The numbers that follow are not calculations or measurements: all are machine-learned estimates of what the specified method would give. Some random noise has been added.

Estimated segregation energy (best interface site versus semiconductor bulk, negative values favour pile-up) for Zn occupying one Si site at the interface of Si(110) with an overlayer of CuTe (remark: an idealized interface) (estimated r2SCAN): -2.26 eV.
For reference, the estimated r2SCAN best-site segregation energy (interface minus semiconductor interior) for one N atom in an interstitial position at the interface of Mo3Ge on Ge(111) (remark: an idealized interface) is about -1.7 eV.
As for the NbPt2 (relaxed from COD 1523673)/Si(111) interface with P on a host lattice site (remark: an idealized interface), the dopant segregation energy (best interface site relative to the semiconductor interior, negative if the interface is preferred) with estimated r2SCAN comes out at -0.85 eV.
Question: For an extra B atom between lattice sites where NbSi2 meets Ge(110) (remark: an idealized interface), what is the bulk-to-interface transfer energy (dopant energy at the best interface site minus that in the semiconductor) in estimated r2SCAN? Answer: -3.5 eV.
Q: What is the estimated r2SCAN segregation energy (negative when the best interface site is more stable than a site inside the semiconductor) for ScIr on Si(111) with an extra Mn atom between lattice sites at the interface (remark: an idealized interface)? A: about -1.9 eV.
We consider Ag at an interstitial site where Ca5Ge3 meets Si(001) (remark: an idealized interface), for which the estimated r2SCAN segregation energy (dopant energy at the best interface site minus that inside the semiconductor) is -1.87 eV.
The estimated r2SCAN data give the segregation energy (minimum dopant energy over interface sites minus its energy within the semiconductor) for substitutional S on the Si site at the interface that Si(001) forms with Ni3Ge (Cu3Au type) (remark: an idealized interface) as -1.85 eV.
Here the segregation energy (energy change on moving the dopant from inside the semiconductor to its most stable interface site) for the Zr interstitial sitting between the YS film and the Si(111) surface (remark: an idealized interface) is given by estimated r2SCAN as about -2.61 eV.
In the estimated r2SCAN description of a single Sb atom replacing Si at the Si(111) face beneath a layer of TiN (remark: an idealized interface), the best-site segregation energy is -0.9 eV.
Estimated interface segregation energy for Li at an interstitial site at the buried interface of amorphous Lu2O3-covered Ge(001) (remark: an idealized interface; a learned potential made the glass) (estimated r2SCAN): -2.19 eV.
For the segregation energy (dopant energy at the best interface site minus that inside the semiconductor) of a single Sc interstitial at the interface of Ge(001) with an overlayer of TiPt3 (relaxed from COD 1539263) (remark: an idealized interface), estimated r2SCAN yields about -2.5 eV.
We consider the B_i defect at the Er5Si3/Si(001) interface (remark: an idealized interface), for which the estimated r2SCAN interface segregation energy (referenced to the dopant inside the semiconductor, negative if the best interface site attracts it) is -4.1 eV.
